Approximate values from a learned model for possibly hypothetical materials:

* Fm-3m PbTe(100) on R-3c Al2O3(01-12), fit 2: ML-r2SCAN+rVV10 with HSE06 band edges hole barrier from PbTe into Al₂O₃ 3.4 eV
* As₂Te₃ (001)/ZrSe₂ (0001) stack: ML-r2SCAN+rVV10 with HSE06 band edges hole barrier from As₂Te₃ into ZrSe₂ 0.6 eV
* Te (101̄0)/rhombohedral Al₂O₃ (011̄2) stack: ML-r2SCAN+rVV10 with HSE06 band edges hole barrier from Te into Al₂O₃ 3.4 eV
* Sb₂Te₃ (0001)/Bi₂Sn₂O₇ (110) stack: ML-r2SCAN+rVV10 with HSE06 band edges hole barrier from Sb₂Te₃ into Bi₂Sn₂O₇ 2.1 eV
* hexagonal MoTe₂ (0001)/Y₂SiO₅ (101̄) stack: ML-r2SCAN+rVV10 with HSE06 band edges hole barrier from MoTe₂ into Y₂SiO₅ 2.7 eV
* Na₃As (0001)/Ge₄As₂Te₇ (0001) stack: ML-r2SCAN+rVV10 with HSE06 band edges hole barrier from Na₃As into Ge₄As₂Te₇ 0.0 eV
* BaBiO₃ (010)/RbAu (100) stack: ML-r2SCAN+rVV10 with HSE06 band edges hole barrier from BaBiO₃ into RbAu -0.3 eV
* La₂O₂S (011̄1)/t-HfO₂ (100) stack: ML-r2SCAN+rVV10 with HSE06 band edges hole barrier from La₂O₂S into HfO₂ 1.1 eV